At the ML-r2SCAN meta-GGA level, Tc3Os on amorphous ZrO2 (remark: a learned potential made the glass) shows a work of separation with slabs frozen at the interface geometry of 2.7 J/m2.
According to ML-r2SCAN meta-GGA, a BaTl gate electrode on a-Al2O3 (remark: a learned potential made the glass) has a work of separation with slabs frozen at the interface geometry of 1.8 J/m2.
At the ML-r2SCAN meta-GGA level, a Ta3Cu gate electrode on a-ZrO2, interfacial oxygen 4.5 nm⁻² (remark: a learned potential made the glass) shows a work of separation with slabs frozen at the interface geometry of 3.5 J/m2.
According to ML-r2SCAN meta-GGA, a ZrMg gate electrode on a-ZrO2 (remark: a learned potential made the glass) has a work of separation with slabs frozen at the interface geometry of 2.6 J/m2.